Approximate values: calculated results with some random noise added.

Within approximate hybrid DFT (HSE06), the top of the highest hop in which the guest moves for Se-vacancy-assisted migration of Se-site N in zinc selenide (q=-1) comes to 2.7 eV.
Approximate dielectric-dependent hybrid with spin–orbit coupling puts the hole barrier from the first layer into the second for the β-(Al0.75In0.25)2O3/β-Al0.75In0.5Ga0.75O3 heterojunction, strained to β-Ga2O3 (−201) (remark: this method failed a lab check: barrier for holes) at about -0.18 eV.
[approximate hybrid DFT (HSE06)] The binding energy (positive if they attract) (between neutral defects) for the Sn_In–Sn_In pair in indium phosphide is -0.84 eV.
The approximate r2SCAN+rVV10 with HSE06 band edges value of the electron barrier from the lower sheet into the upper for HfSSe on MoSe2 is about -1.0 eV.
Approximate r2SCAN+rVV10 with HSE06 band edges | a P-3m1 CaZn2As2(0001)/I41/amd YPO4(100) heterostructure | conduction offset (film less substrate) | -1.62 eV
The approximate hybrid DFT (HSE06) number for the metastable transition level below conduction band (+2/+1) of the N_C–H_i pair in 3C-silicon carbide is about 0.23 eV.
Estimated activation energy of diffusion for Nb migration by the vacancy mechanism in Au (Fm-3m, fcc, on Au's site, paired with a vacancy of Au) (approximate DFT (r2SCAN)): about 1.66 eV.
Entry for the Ag host with La solute at T = 500 K: approximate DFT (r2SCAN) free energy of segregation to grain boundaries = -1.0 eV.
In the case of Al on Hf's site next to Ga on Hf's site in HfZrO4 (Pc, an ordered alloy) (remark: the host may rearrange around Al_Hf–Ga_Hf(0)), the binding energy (positive if they attract) (between neutral defects) from approximate hybrid DFT (HSE06) is 1.05 eV.
